ML-estimated polycrystalline Young's modulus of Ge0.49Si0.51 is 134 GPa at RT.
Mg0.66N0.34B2 has an ML-estimated band gap that is 1.77 electron volts.